According to an ML model of the study of adsorption in HSE06+D4 (starting from r2SCAN's structures), the (102) facet of Pd$_9$Ag$_2$Au [P4/mmm] has an adsorption energy of CO by HSE06+D4 of -2.22 eV. At the ML model of the study of adsorption in HSE06 (starting from r2SCAN's structures) level, the (310) facet of YRhWO$_6$ [Pna2$_1$] shows an adsorption energy of H2O by HSE06 of -1.69 eV.